Machine-learning estimates, not calculations

When a Ti-for-Ga substitution next to a Ti-for-Ga substitution in β-gallium oxide is calculated with surrogate HSE06, the binding energy (positive if they attract) (Ti_Ga(0) + Ti_Ga(+1) → Ti_Ga–Ti_Ga(+1)) is 0.1 eV.
We ran surrogate HSE06 on Re on Mo's site next to W on Mo's site in 2H-MoS2 in P63/mmc and found that its binding energy (positive if they attract) (Re_Mo(+1) + W_Mo(0) → Re_Mo–W_Mo(+1)) is -0.19 eV.
We ran ML-predicted HSE06 on an Ag-for-Hf substitution next to a Sr-for-Hf substitution in HZO in Pc, #7 (alloy with ordered site occupancy) and found that its binding energy (positive if they attract) (Fermi level at the conduction band's bottom) is -0.68 eV.
When a Bi-for-C substitution next to a C-on-Si antisite in 4H-silicon carbide in P63mc, #186 is calculated with estimated HSE06, the binding energy (positive if they attract) (Bi_C(+1) + C_Si(0) → Bi_C–C_Si(+1)) is 1.76 eV.
We ran surrogate HSE06 on a Ca-for-In substitution next to a Co interstitial in c-indium oxide and found that its binding energy (positive if they attract) (Fermi level at mid-gap) is 1.16 eV.
We ran ML-estimated HSE06 on a Sn-for-Al substitution next to a Cl interstitial in α-alumina in R-3c, #167 and found that its binding energy (positive if they attract) (Sn_Al(-1) + Cl_i(-1) → Sn_Al–Cl_i(-2)) is 0.44 eV.
When a substitutional I impurity next to a H interstitial in carbon in Fd-3m, #227 is calculated with estimated HSE06, the binding energy (positive if they attract) (I_C(+2) + H_i(0) → I_C–H_i(+2)) is 2.88 eV.
When a Ga-for-Ge substitution next to a Cl interstitial in rutile germanium dioxide is calculated with estimated HSE06, the binding energy (positive if they attract) (between neutral defects) is 4.28 eV.
When a Re-for-Hf substitution next to a C interstitial in m-hafnium oxide is calculated with ML-estimated HSE06, the binding energy (positive if they attract) (Re_Hf(+1) + C_i(-2) → Re_Hf–C_i(-1)) is 1.78 eV.
When an Ag-for-Al substitution next to an As-for-Al substitution in aluminum nitride is calculated with ML-estimated HSE06, the binding energy (positive if they attract) (Fermi level at mid-gap) is 2.23 eV.
When a Li interstitial next to a Si interstitial in silicon is calculated with estimated HSE06, the binding energy (positive if they attract) (between neutral defects) is 1.2 eV.
When a Br-for-O substitution next to a Cd-for-Mg substitution in magnesium oxide is calculated with ML-estimated HSE06, the binding energy (positive if they attract) (Fermi level at mid-gap) is 0.25 eV.
We ran ML-estimated HSE06 on an As-for-Ga substitution next to a Si-for-Ga substitution in gallium nitride and found that its binding energy (positive if they attract) (As_Ga(0) + Si_Ga(+1) → As_Ga–Si_Ga(+1)) is 0.24 eV.
We ran ML-HSE06 on a Be-for-Ga substitution next to a Cr interstitial in IGZO in P2/m, #10 (alloy with ordered site occupancy) and found that its binding energy (positive if they attract) (between neutral defects) is 3.1 eV.
We ran ML-estimated HSE06 on a C-for-P substitution next to a W-for-In substitution in indium phosphide and found that its binding energy (positive if they attract) (Fermi level at the valence band's top) is 1.16 eV.
When Ge on La's site next to Mg on La's site in rhombohedral LaAlO3 in R-3c is calculated with ML-HSE06, the binding energy (positive if they attract) (between neutral defects) is 3.86 eV.
We ran ML-predicted HSE06 on a Ge-for-Si substitution next to a Na-for-Si substitution in α-quartz silica in P3221, #154 and found that its binding energy (positive if they attract) (between neutral defects) is 0.54 eV.
We ran ML-predicted HSE06 on a La-for-Si substitution next to a Mg-for-Si substitution in beta-silicon nitride and found that its binding energy (positive if they attract) (La_Si(0) + Mg_Si(0) → La_Si–Mg_Si(0)) is 1.59 eV.
When Cl on S's site next to Ti on W's site in 2H-WS2 in P63/mmc is calculated with estimated HSE06, the binding energy (positive if they attract) (Cl_S(+1) + Ti_W(-1) → Cl_S–Ti_W(0)) is 1.08 eV.
When an Al-for-In substitution next to a Lu-for-In substitution in CuAu-I ordered InGaAs2 in P-4m2, #115 (alloy with ordered site occupancy) is calculated with ML-HSE06, the binding energy (positive if they attract) (Al_In(0) + Lu_In(0) → Al_In–Lu_In(0)) is -0.03 eV.
We ran ML-estimated HSE06 on a Ti-for-Be substitution next to a H interstitial in wurtzite beryllium oxide and found that its binding energy (positive if they attract) (Fermi level at the valence band's top) is -1.6 eV.
We ran ML-predicted HSE06 on a Cl-for-N substitution next to a W-for-B substitution in h-boron nitride in P63/mmc, #194 and found that its binding energy (positive if they attract) (Fermi level at mid-gap) is 1.59 eV.
When a Na-for-W substitution next to a missing W atom in 2H-tungsten diselenide is calculated with ML-estimated HSE06, the binding energy (positive if they attract) (Na_W(+1) + v_W(0) → Na_W–v_W(+1)) is 2.57 eV.
When a Sr-for-Si substitution next to a Ta-for-Si substitution in zircon-type hafnium silicate is calculated with ML-HSE06, the binding energy (positive if they attract) (Sr_Si(-2) + Ta_Si(0) → Sr_Si–Ta_Si(-2)) is 0.26 eV.